Surrogate-model predictions

* Pm-3m LaB6(111) grown on Pm-3m BaMoO3(111): estimated r2SCAN+rVV10 interface separation energy 3.22 J/m2
* P6_3/mmc Zr(10-11) grown on Fm-3m NaCl(110): estimated r2SCAN+rVV10 (remark: this method failed a lab check: work of separation) interface separation energy 0.79 J/m2
* Fm-3m Ag(100) grown on P4_2/mnm IrO2(100): estimated r2SCAN+rVV10 interface separation energy 1.56 J/m2
* P63/mmc Ti2InN(0001) on Pnma BiF3(010): estimated r2SCAN+rVV10 (remark: this method failed a lab check: work of separation) interface separation energy 3.48 J/m2
* Pnma PtSi(101) on I-42d CuGaSe2(110): estimated r2SCAN+rVV10 (remark: this method failed a lab check: work of separation) interface separation energy 1.26 J/m2
* Fm-3m Rh(110) grown on P3_121 BiPO4(10-10): estimated r2SCAN+rVV10 (remark: this method failed a lab check: work of separation) interface separation energy 1.29 J/m2
* I4/mcm CuAl2(110) grown on P6_3/mmc Be(0001): estimated r2SCAN+rVV10 interface separation energy 2.19 J/m2
* I-42d MgGeP2(110) on P21/c NdS2(100): estimated r2SCAN+rVV10 interface separation energy 0.76 J/m2
* P63/mmc Zr(10-10) on Pnma HfSi(210): estimated r2SCAN+rVV10 interface separation energy 3.57 J/m2
* P63/mmc TiSe(10-10) on P63/mmc NiSb(0001): estimated r2SCAN+rVV10 interface separation energy 1.85 J/m2
* I4_1md NbAs(101) grown on Fm-3m Ag(111): estimated r2SCAN+rVV10 interface separation energy 1.87 J/m2
* R-3m Y2C(0001) grown on Pm-3n Nb3Au(100): estimated r2SCAN+rVV10 interface separation energy 2.89 J/m2
* Fm-3m BaF2(111) grown on I4_1/a CaZnF4(001): estimated r2SCAN+rVV10 interface separation energy 0.75 J/m2
* Pm-3m Ti3AlC(100) grown on I4/mmm OsAl2(001): estimated r2SCAN+rVV10 (remark: this method failed a lab check: work of separation) interface separation energy 3.08 J/m2
* Fm-3m Ag(111) grown on Fm-3m PbS(111): estimated r2SCAN+rVV10 (remark: this method failed a lab check: work of separation) interface separation energy 0.58 J/m2
* R-3m Sr3P2O8(01-12) on P42/nmc HfO2(100): estimated r2SCAN+rVV10 interface separation energy 1.8 J/m2
* Cmcm HfGe2(001) grown on P6_3/mmc AuSn(0001): estimated r2SCAN+rVV10 interface separation energy 1.96 J/m2
* I-42m Cu2HgSiTe4(110) grown on I-42m Cu2CdGeTe4(110): estimated r2SCAN+rVV10 interface separation energy 1.15 J/m2
* Fm-3m Au(100) grown on I4/m Ti5Te4(110): estimated r2SCAN+rVV10 interface separation energy 1.38 J/m2
* P6_3/mmc C(0001) grown on P2_1/m HfSe3(001): estimated r2SCAN+rVV10 (remark: this method failed a lab check: work of separation) interface separation energy 0.26 J/m2
* Os(0001)/wurtzite-structured GaN(10−10): estimated r2SCAN+rVV10 (remark: this method failed its lab check) work of interfacial separation per unit area 2.35 J/m2
* P6_3/mmc PtSn(10-11) grown on R-3m Bi2Te2Se(0001): estimated r2SCAN+rVV10 (remark: this method failed a lab check: work of separation) interface separation energy 0.97 J/m2
* Fd-3m NdPt2(100) grown on P6/mmm LaGa2(0001): estimated r2SCAN+rVV10 interface separation energy 2.97 J/m2
* P4/mmm CuAu(110) on Cmcm ZrSi(001): estimated r2SCAN+rVV10 interface separation energy 2.95 J/m2